Estimated by a model fitted to DFT

P6222 NbSi2(0001) on P63/mmc WS2(0001) by ML-r2SCAN+rVV10 (remark: this method failed a lab check: work of separation) -> ideal work of separation 0.66 J/m2
rhombohedral Sb₂Te₃(0001) deposited on α-Cr₂O₃(01-12) by ML-r2SCAN+rVV10 -> ideal work of separation 0.46 J/m2
Cmcm LaRh(010) on I4/mcm Cr5B3(112) by ML-r2SCAN+rVV10 -> ideal work of separation 2.74 J/m2
cubic Ir(100) deposited on rhombohedral CuRhO₂(10-11) by ML-r2SCAN+rVV10 (remark: this method failed a lab check: work of separation) -> ideal work of separation 3.05 J/m2
C2/m Nb2Se(001) on Fm-3m Ir2P(111) by ML-r2SCAN+rVV10 -> ideal work of separation 2.1 J/m2
orthorhombic ZrTe₅(021) deposited on tetragonal NbP(101) by ML-r2SCAN+rVV10 -> ideal work of separation 1.4 J/m2
Mg(0001)/Mo-terminated Mo₃Si(001) stack by ML-r2SCAN+rVV10 (remark: this method has passed no lab check, and failed one on pairs that react) -> ideal work of separation 2.23 J/m2
I4/mmm Y2BiO2(101) on Pbcn Mo2C(101) by ML-r2SCAN+rVV10 -> ideal work of separation 2.18 J/m2
monoclinic BaBiO₃(010) deposited on cubic BaZrO₃(110) by ML-r2SCAN+rVV10 -> ideal work of separation 2.36 J/m2
Pm-3m ScPt3(110) on Pnma SrIn2O4(001) by ML-r2SCAN+rVV10 (remark: this method failed a lab check: work of separation) -> ideal work of separation 1.9 J/m2
P-3m1 Ti2O(01-11) on P-3m1 Sb2Te(0001) by ML-r2SCAN+rVV10 -> ideal work of separation 1.65 J/m2
tetragonal NbAs(103) deposited on orthorhombic Sr₂PdO₃(001) by ML-r2SCAN+rVV10 (remark: this method failed a lab check: work of separation) -> ideal work of separation 0.66 J/m2